Throughout this document, values are a machine-learned model's estimates of what the named functional would produce, not calculations or measurements. Some random noise has been added.

Next is YF3 (010) covered first with chromium at an areal density of 10.8 nm^-2 and then with Y (0001) (remark: not checked against measurements), where estimated DFT (r2SCAN) puts the separation energy per unit area (after relaxation, impurity kept on the side that minimizes the energy) at about 1.0 J m⁻².
At the estimated DFT (r2SCAN) level, the relaxed work of separation (impurity left on the energetically preferred surface) for the Ag (111)/IrO2 (110) stack with 0.61 ML of carbon between the layers (remark: not checked against measurements) is about 0.3 J m⁻².
For the work of separation (relaxed, with the impurity staying on whichever surface gives the lower energy) of the In (101)/Mo-terminated Mo2B (001) stack with 8.2e14 nitrogen atoms per square centimetre between the layers (remark: this method has passed no lab check, and failed one on pairs that react), estimated r2SCAN+rVV10 yields about 1.3 J m⁻².
Entry for Pb (001) on YF3 (001) with 1.1e15 manganese atoms per square centimetre between them (remark: this method failed a lab check: a work of adhesion's change between two substrates): estimated r2SCAN+rVV10 relaxed work of adhesion = 0.2 J m⁻².
The predicted interfacial work of separation (both surfaces relaxed, impurity retained by the one that binds it more strongly) for the Ag (111)-on-Ta-terminated ε-TaN-structured TaN (0001) interface carrying 1.1e15 atoms/cm² of chlorine (remark: this method has passed no lab check, and failed one on pairs that react), using estimated r2SCAN+rVV10, is 0.6 J m⁻².
Question: For the interface between Mo (110) and NbB (111) containing 13.6 atoms/nm² of oxygen (remark: not checked against measurements), what is the work of separation in estimated DFT (r2SCAN)? Answer: 2.11 J m⁻².
If you need the relaxed adhesion energy (work per area to split the interface, minimized over which surface keeps the impurity) for an overlayer of Ir (111) on CeO2 (111) with a sheet density of 3.4e14 boron atoms per cm² at the buried interface (remark: this method failed a lab check: a work of adhesion's change between two substrates), estimated r2SCAN+rVV10 gives 2.4 J m⁻².
Estimated DFT (r2SCAN) puts the relaxed separation work (lower of the values for leaving the impurity on the film or on the substrate) for the Al3Sc (111)/HfSi (210) interface with 5.7 atoms of boron per square nanometre (remark: not checked against measurements) at about 2.5 J m⁻².
Estimated DFT (r2SCAN) predicts the relaxed work of separation (impurity left on the energetically preferred surface) for the interface between Ni (001) and MgTiO3 (10-14) containing 1.1e15 sulfur atoms per square centimetre (remark: not checked against measurements) to be 0.1 J m⁻².
The estimated DFT (r2SCAN) number for the relaxed work of separation of Rh (001) in contact with baddeleyite-structured HfO2 (-111) across an interface containing 1 ML of carbon (remark: not checked against measurements) is 0.0 J m⁻².
We consider the interface between V (110) and Y2O3 (110) containing hydrogen at an areal density of 10.1 nm^-2 (remark: this method failed a lab check: a work of adhesion's change between two substrates), for which the estimated r2SCAN+rVV10 relaxed work of separation (impurity left on the energetically preferred surface) is about 1.3 J m⁻².
The estimated DFT (r2SCAN) number for the relaxed interfacial work of separation of Os (0001) on RuSi (110) with 1.1e15 atoms/cm² of nitrogen where the two meet (remark: not checked against measurements) is 2.12 J m⁻².
Modelling bixbyite-structured In2O3 (110) coated with Rh (001), with nitrogen at an areal density of 9.6 nm^-2 at the boundary (remark: not checked against measurements) with estimated DFT (r2SCAN), one finds that the work of separation (relaxed, with the impurity staying on whichever surface gives the lower energy) is 0.3 J m⁻².
Question: For a layer of Mo (110) on a substrate of Ti-terminated TiB2 (0001) with 12.6 atoms of hydrogen per square nanometre sandwiched between them (remark: not checked against measurements), what is the relaxed work of separation in estimated DFT (r2SCAN)? Answer: about 3.6 J m⁻².
In the case of the Au (111)/KCl (001) junction incorporating a sheet density of 1.1e15 oxygen atoms per cm² (remark: not checked against measurements), the impurity-modified work of separation from estimated DFT (r2SCAN) is 0.21 J m⁻².
The value we adopt for the estimated r2SCAN+rVV10 relaxed work of adhesion of the Tl (0001)/Na2O (111) boundary decorated with oxygen at 0.33 monolayer coverage (remark: this method failed a lab check: a work of adhesion's change between two substrates) is about 0.3 J m⁻².
